Neural-network predictions.

With ML-r²SCAN, we obtain for the Al₉OsSi₂(10-11) surface (P-3m1, trigonal) a work function of 4.21 eV.